CaAgSbTe3 in #11, Dy_Ca, growth conditions giving the lowest defect formation energy by ML-r²SCAN+rVV10 with HSE06 band edges (remark: further charges may be stable) → midgap formation energy 0.39 eV
Ti3Pt4Bi4 in #121, Ge_Ti, growth conditions giving the lowest defect formation energy by ML-r²SCAN with HSE06 band edges (remark: further charges may be stable) → midgap formation energy 0.96 eV
Cu2Al2TeS3 in #5, Li_i, growth conditions giving the lowest defect formation energy by ML-r²SCAN with HSE06 band edges (remark: further charges may be stable) → midgap formation energy 1.19 eV
Mg2GeS4 in Pnma, Li on Mg's site, in the growth that favours it most by ML-r²SCAN with HSE06 band edges (remark: further charges may be stable) → midgap formation energy 0.16 eV
KGa11O17 in P63/mmc, K vacancy, in the growth that favours it most by ML-r²SCAN with HSE06 band edges (remark: further charges may be stable) → midgap formation energy 1.09 eV
Zn3Cd4Hg8Se15 in #164, Li_Zn by an ML model of the study of a defect (r²SCAN+rVV10, against HSE06's band edges, with one trapped carrier's self-interaction removed) (remark: further charges may be stable) → ΔHf of the defect at EF = E_VBM + Eg/2 in its most favorable growth limit 0.27 eV
CdInPSe in #160, O_P, growth conditions giving the lowest defect formation energy by ML-r²SCAN+rVV10 with HSE06 band edges (remark: further charges may be stable) → midgap formation energy 1.44 eV
Cu2Ga2Te3S in #5, W_Cu, growth conditions giving the lowest defect formation energy by ML-r²SCAN+rVV10 with HSE06 band edges (remark: further charges may be stable) → midgap formation energy 4.12 eV
Bi3(TeO6)(BO3) in #173, Si_B, growth conditions giving the lowest defect formation energy by ML-r²SCAN with HSE06 band edges (remark: further charges may be stable) → midgap formation energy 1.91 eV
CdZnSe2 in #122, Li_Zn, growth conditions giving the lowest defect formation energy by ML-r²SCAN+rVV10 with HSE06 band edges (remark: further charges may be stable) → midgap formation energy 0.17 eV
CuZn2AlS4 in #121, Ru_Zn, growth conditions giving the lowest defect formation energy by ML-r²SCAN with HSE06 band edges (remark: further charges may be stable) → midgap formation energy 1.79 eV
LaBSeS4 in #4, N_Se, growth conditions giving the lowest defect formation energy by ML-r²SCAN+rVV10 with HSE06 band edges (remark: further charges may be stable) → midgap formation energy 2.62 eV